{"formula": "Imm2 Cu2GeTe3(010) on Ima2 Ba2In2O5(100)", "xc": "ML-r2SCAN+rVV10", "remark": "this method failed a lab check", "work of separation per unit area [J/m²]": 1.47}
{"formula": "NiAl (110)/La₂Hf₂O₇ (110) interface", "xc": "ML-r2SCAN+rVV10", "remark": "this method failed a lab check", "work of separation per unit area [J/m²]": 0.84}
{"formula": "Sb (0001)/rhombohedral InSe (0001) interface", "xc": "ML-r2SCAN+rVV10", "remark": "this method failed a lab check", "work of separation per unit area [J/m²]": 0.26}
{"formula": "SrMg₂Bi₂ (10-11)/PbS (100) interface", "xc": "ML-r2SCAN+rVV10", "remark": "this method failed a lab check", "work of separation per unit area [J/m²]": 0.69}
{"formula": "MgO (100)/rhombohedral Ga₂O₃ (10-11) interface", "xc": "ML-r2SCAN+rVV10", "remark": "this method failed a lab check", "work of separation per unit area [J/m²]": 1.18}
{"formula": "Aem2 Ta3S2(010) on Pm-3m ScF3(100)", "xc": "ML-r2SCAN+rVV10", "remark": "this method failed a lab check", "work of separation per unit area [J/m²]": 0.30}
{"formula": "P42/ncm AuBr(001) on Pnma Sb2S3(100)", "xc": "ML-r2SCAN+rVV10", "remark": "this method failed a lab check", "work of separation per unit area [J/m²]": 0.19}
{"formula": "TbAs (100)/CuAlSe₂ (110) interface", "xc": "ML-r2SCAN+rVV10", "remark": "this method failed a lab check", "work of separation per unit area [J/m²]": 0.64}